Properties predicted by machine learning for real and hypothetical materials

| crystal | symmetry | system | theory | remark | result |
|---|---|---|---|---|---|
| Mn3W/a-ZrO2 stack | - | - | ML-r²SCAN | a learned potential made the glass; this method failed a lab check | effective work function (EWF) 4.16 eV |
| glassy Se-Si (43 at.% Si, balance Se) | - | - | ML-r²SCAN+D3 | a learned potential made the glass | formation energy per atom (ΔEf) -0.32 eV per atom |
| Ca6Ge2RuN6 | P-1 | (01-1) surface | ML-r²SCAN | - | surface energy 0.86 J/m^2 |
| Ga11Os4 | Fm-3m | - | ML-r²SCAN | - | bulk modulus 141 GPa |
| H2LiN | P2_12_12 | - | ML-r²SCANh | - | ion-clamped dielectric constant 2.48 |
| Bi2InO7Ta | Imma | - | ML-HSE | - | ion-clamped dielectric constant 5.60 |
| CaO7P2Sr | P1 | - | ML-r²SCAN | - | static k value 8.2 |
| glassy zirconium yttrium hafnium aluminum oxide (Y/(Zr+Y+Hf+Al) = 0.25, Hf/(Zr+Y+Hf+Al) = 0.24, Al/(Zr+Y+Hf+Al) = 0.18) | - | - | ML-r²SCAN+rVV10 | a learned potential made the glass | formation energy per atom (E_form) -3.67 eV per atom |
| P4/mmm MnPt(001) on P42/m La2Pd2O5(100) | - | - | ML-r²SCAN+rVV10 | this method failed a lab check | interface separation energy 2.35 J/m^2 |
| P2/c NiWO4(120) on Cmcm La3TaO7(001), fit 2 | - | - | ML-r²SCAN+rVV10 | this method failed a lab check | interface separation energy 1.51 J/m^2 |
| KRaCaBr5 | Cmcm | - | ML-SCAN | - | formation enthalpy -2.27 eV per atom |
| CaGeNi | P4/nmm | - | ML-r²SCAN | - | shear modulus G 32.1 GPa |
| TiO2-terminated BaTiO3(001) (cubic perovskite structure)/Pb(001) interface | - | - | ML-r²SCAN+rVV10 with HSE06 band edges | - | ΦBn 0.03 eV |
| amorphous As30In11Te33S26 | - | - | ML-r²SCAN+rVV10 | a learned potential made the glass | dens. 4.83 g cm⁻³ |
| glassy niobium zirconium oxide (Zr/(Nb+Zr) = 0.45) | - | - | ML-r²SCAN+rVV10 | a learned potential made the glass | formation energy per atom (E_form) -3.19 eV per atom |
| Fe | Im-3m | isolated N solute atom | ML-r²SCAN | - | solution energy relative to the elemental solute 1.28 eV |
| BaTiO3/Sr0.5Pb0.5Zr0.25Sn0.75O3 heterojunction on YAl0.25Lu0.75O3(001) | - | - | an ML model of a dielectric-dependent hybrid with spin–orbit coupling | this method failed a lab check | valence band offset ΔEv (positive if lower in Sr0.5Pb0.5Zr0.25Sn0.75O3) -0.24 eV |
| ordered Rb0.5Li0.5LaTe2 | Cmcm | carriers: electrons | ML-HSE06 with spin-orbit coupling where it matters, over all directions | - | conduction-band effective mass 0.58 m₀ |
| KCl(100) (Fm-3m) covered by TaS2(0001) (P6_3/mmc), lattice match 2 | - | - | ML-r²SCAN+rVV10 | this method failed a lab check | interface separation energy 0.22 J/m^2 |
| LaScxIn1−xO3 (x = 0.75)/YInO3 heterojunction on KTaO3(001) | - | - | an ML model of a dielectric-dependent hybrid with spin–orbit coupling | this method failed a lab check | valence band offset ΔEv (positive if lower in YInO3) -0.12 eV |
| LuB2 contact on Si(110) | - | - | ML-r²SCAN with HSE06 band edges | this method failed a lab check | ΦBn 0.49 eV |
| Ni-doped Ti at 600 K | - | - | ML-r²SCAN | - | ΔG_seg at grain boundaries -0.63 eV |
| NiSi(001) (Pnma)/Tb2O2Te(103) (I4/mmm) interface | - | - | ML-r²SCAN+rVV10 with HSE06 band edges | this method failed a lab check; 4f levels left out | ΦBn 0.50 eV |
| amorphous Co68B16Zr16 | - | - | ML-r²SCAN | a learned potential made the glass | formation energy per atom (E_form) -0.08 eV per atom |
| BeTe(100) (F-43m) with a SrMg2Sb2(0001) (P-3m1) overlayer, lattice match 2 | - | - | ML-r²SCAN+rVV10 with HSE06 band edges | - | valence band offset ΔEv (positive if lower in BeTe) 0.18 eV |
| C2NO3Ti6(50-1) | C2/m | - | ML-GGA-PBEsol | - | work function Φ 2.93 eV |
| Ca4Mn6O19 | I23 | (100) surface | ML-r²SCAN | - | surface energy 0.74 J/m^2 |
| Mg2O4Ti | I4/mmm | - | ML-r²SCAN | - | ion-clamped dielectric constant 4.39 |
| CsTa3Te3 | P63/m | (11-20) surface | ML-r²SCAN | - | work function Φ 3.43 eV |
| KNaMoO3·3H2O | P31c | - | ML-HSE | - | ion-clamped dielectric constant 2.46 |
| Ca3In2O3S3 | P-1 | - | ML-r²SCAN | - | optical dielectric constant calculated with r2SCAN 4.78 |
| La9Zn6Co2Cu3Ge3Se29 | P63 | - | ML-r²SCAN | - | conduction-band effective mass 4.0 m₀ |